# Output of a DFT surrogate

ML-DFT (r2SCAN) run on a-As₄₃Se₃₃Sb₂₄ (remark: a learned potential made the glass) finished: static relative permittivity = 21.0
ML-r2SCAN+rVV10 with HSE06 band edges run on ML SnSe/1T-TaSe₂ (remark: this method failed a lab check) finished: Schottky barrier Φn = 1.45 eV
ML-r2SCAN+rVV10 with HSE06 band edges run on ZrS₂(0001)/BaO(100) finished: Ev(ZrS₂) - Ev(BaO) = -0.66 eV
ML-PBEsol + SOC run on Au2RuTe3 in P63/mmc finished: electrical resistivity at 300 K = 97 uOhm cm
ML-hybrid DFT (HSE06) run on tetragonal magnesium beryllium sulfide (Mg₄BeS₅) in I4̄, tetragonal, Cl dopant on a S site (Cl_S) (remark: further charges may be stable) finished: trap level Et − Ev (+/0) = 4.25 eV
ML-DFT (r2SCAN) run on tetragonal NbCo₇Al₁₆ intermetallic in I4/mmm, tetragonal finished: modulus of rigidity = 96 GPa
ML-DFT (r2SCAN) run on Cu3AsTe2Ge2 in Fmm2 finished: intraband plasma frequency = 2.35 eV
ML-hybrid DFT (HSE06) run on cubic titanium rhodium arsenide (TiRhAs) in F4̄3m, cubic finished: predicted E_gap = 1.69 eV